Please note that all values here are machine-learned estimates of the indicated method's results, not actual calculations or measurements. Some random noise has been added.

In surrogate r2SCAN, the dopant segregation energy associated with Be substituting for Si sitting between the TaC (rock salt) film and the Si(110) surface (remark: an idealized interface) is about -1.4 eV.
Our surrogate r2SCAN estimate of the segregation energy (dopant energy at the best interface site minus that inside the semiconductor) for a single Al interstitial at the interface of NiGa on Si(001) (remark: an idealized interface) is -2.2 eV.
System: an interface between K and Si(111) containing an interstitial Au atom (remark: an idealized interface); functional: surrogate r2SCAN; segregation energy (final minus initial energy as the dopant leaves the semiconductor interior for the best interface site): -3.4 eV.
Next is substitutional C on the Ge site at the a-Ga₂O₃/Ge(001) interface (remark: an idealized interface; a learned potential made the glass), where surrogate r2SCAN puts the interface segregation energy (referenced to the dopant inside the semiconductor, negative if the best interface site attracts it) at about -1.1 eV.
Density functional theory with surrogate r2SCAN puts the interfacial dopant segregation energy for one Be atom in place of a host Si atom at the buried interface of Rh (fcc)-covered Si(111) (remark: an idealized interface) at about -1.8 eV.
If you need the interfacial segregation energy for Ga substituting for Si located at the Si(110)/Cr₃Ga boundary (remark: an idealized interface), surrogate r2SCAN gives -0.5 eV.
In the case of a single Hf interstitial where a-Nb₀.₉Ti₀.₁O₂.₄₅ meets SiGe(001) (remark: an idealized interface; a learned potential made the glass), the interfacial segregation energy (energy at the preferred interface site, taking the semiconductor interior as zero) from surrogate r2SCAN is -5.5 eV.
Within surrogate r2SCAN, the segregation energy (best interface site versus semiconductor bulk, negative values favour pile-up) for Be at a site normally held by Si at the interface between a-Al₂O₃ and Si(001) (remark: an idealized interface; a learned potential made the glass) comes to -1.2 eV.
For C substituting for Ge at the plane of contact between RhGe and Ge(001) (remark: an idealized interface), the interface segregation energy expected from surrogate r2SCAN is -0.3 eV.
